Properties predicted by machine learning for real and hypothetical materials.

Formula & Space group & Functional & Bare plasma frequency ω$_{pl}$ [eV] \\
\hline
SbTl4Se7 & Cm & ML-r2SCAN+rVV10 & 1.9 \\
monoclinic LaAg$_5$In$_2$ & Pm, #6 & ML-DFT (r2SCAN) & 4.1 \\
TiMgRhCu & Pmmm & ML-DFT (r2SCAN) & 4.3 \\
orthorhombic Sr$_2$Sc$_2$Al$_4$Ni$_9$Pd & Cmm2, #35 & ML-DFT (r2SCAN) & 3.2 \\
monoclinic Mg$_3$Ti$_3$Sb$_2$Rh$_6$ & C2/m, #12 & ML-DFT (r2SCAN) & 1.9 \\
Sc8P4Sb3 & C2/m & ML-DFT (r2SCAN) & 2.2 \\
orthorhombic La$_8$ZnCuSi$_4$ & Pnn2, #34 & ML-DFT (r2SCAN) & 1.4 \\
monoclinic Ta$_2$ZnGe & Cm, #8 & ML-DFT (r2SCAN) & 2.8 \\